Machine-learning estimates, not calculations

Within estimated r2SCAN+rVV10, Fm-3m Rh2P(111) on P-3m1 CaZn2P2(0001) (remark: this method failed a lab check: work of separation) is found to have a work of separation of 2.3 J/m².